KBaC$_5$O$_9$ (space group P2$_1$/c) / ML-DFT-r2SCAN / zero-point energy correction: 111 meV per atom